None of the values below was calculated or measured; each is a machine-learned estimate of what the named method would yield. Some random noise has been added.

The ML-HSE number for the binding energy Eb (positive = bound) for neutral pair from neutral constituents of the yttrium–zirconium complex (Y_Si–Zr_i) in zinc-blende Si0.5Ge0.5 (ordered mixed crystal) is 2.46 eV.
Question: For Ag on Ge's site next to interstitial C in diamond-cubic Ge (Fd-3m), what is the binding energy (isolated defects minus complex) for neutral defects in ML-HSE? Answer: 1.4 eV.
The ML-HSE result for the binding energy Eb (positive if bound) for neutral pair from neutral constituents of Sn on a lattice site paired with interstitial Mn (Sn_Ge–Mn_i) in diamond-cubic germanium is 0.2 eV.
The ML-HSE data give the binding energy (positive if they attract) (between neutral defects) for the zirconium–rhenium complex (Zr_Si–Re_Si) in zinc-blende SiGe (F-43m, cubic, an ordered alloy) as 1.1 eV.
The table lists the ML-HSE association energy for neutral pair from neutral constituents (positive means attraction) for a vacancy of Ge next to La on Ge's site in diamond-cubic Ge (Fd-3m) as about 3.01 eV.
Question: For the Bi_Ge–Wᵢ pair in Ge, what is the binding energy Eb for neutral defects (energy released on pairing) in ML-HSE? Answer: 0.54 eV.
With ML-HSE, the association energy (> 0 is attractive) for neutral pair from neutral constituents for a pair made of lithium in an interstitial position and a substitutional tellurium atom in diamond-cubic germanium is about 0.0 eV.
Using ML-HSE, we find that the binding energy of the complex (> 0 is attractive) for neutral defects for interstitial Ag next to interstitial S in zinc-blende SiGe (F-43m, an ordered alloy) is 0.8 eV.
For a defect pair of a vanadium interstitial defect and a vanadium interstitial defect in α-Ge, ML-HSE gives the E_bind (energy cost of separating the pair) for neutral pair from neutral constituents as 1.8 eV.
The full dissociation energy (cost of separating the cluster into a vacancy and individual dopants, all neutral) that ML-HSE assigns to a vacancy with three In and one C on neighbouring lattice sites in diamond cubic Si is 5.31 eV.
